Approximate values from a learned model for materials that may not exist.

ML-r2SCAN+rVV10 run on 1L BiOI supported on Cd (0001) finished: unrelaxed work of separation = 0.34 J/m²
ML-r2SCAN+rVV10 run on 1L GaSe supported on NiAl (110) finished: unrelaxed work of separation = 0.32 J/m²
ML-r2SCAN+rVV10 run on 1L phosphorene supported on Zn (0001) finished: unrelaxed work of separation = 0.55 J/m²
ML-r2SCAN+rVV10 run on monolayer h-BN on TiTe2 finished: unrelaxed work of separation = 0.25 J/m²